Estimated by a model fitted to DFT

The C–N complex (C_i–N_O) in baddeleyite (ZrO2) was studied in ML-HSE06, where its pair binding energy (N_O′ + C_i•••• → (N_O-C_i)•••, isolated defects minus complex) equals 2.5 eV.
Within surrogate HSE06, La on Hf's site next to Lu on Hf's site in HfO2 [Pca21] is found to have a pair binding energy (Fermi level at the host's own trapped hole's level, isolated defects minus complex) of 0.69 eV.
Within ML-HSE06, Ti on Zn's site next to W on Zn's site in ZnTe [F-43m] (remark: shallow levels aren't counted) is found to have an acceptor ionization energy (0/-1) of 1.98 eV.
The Si–Ge complex (Si_La–Ge_Al) in rhombohedral perovskite LaAlO3 was studied in estimated HSE06, where its pair binding energy (Ge_Al• + Si_La•• → (Ge_Al-Si_La)•••, isolated defects minus complex) equals -0.13 eV.
Within ML-r²SCAN, Nb migration by the vacancy mechanism in Y2O3 [Ia-3] (bixbyite, on Y's site, paired with a vacancy of Y, charge -2) is found to have a migration barrier of 3.12 eV.
Within ML-HSE06, the N–W complex (N_i–W_Ga) in 3C-GaP is found to have a pair binding energy (W_Ga× + N_i′ → (W_Ga-N_i)′, isolated defects minus complex) of 0.74 eV.
Within ML-estimated r²SCAN, vacancy-assisted diffusion of substitutional Be on C sites in diamond-cubic C (2- charge state) is found to have a migration barrier of 4.64 eV.
The W–Fe complex (W_In–Fe_In) in bixbyite In2O3 [Ia-3] was studied in surrogate HSE06, where its pair binding energy (neutral defects, isolated defects minus complex) equals 1.53 eV.